Within ML-r2SCAN+rVV10, HgZnSe2 in Cm is found to have an effective mass (holes) of 0.5 m₀.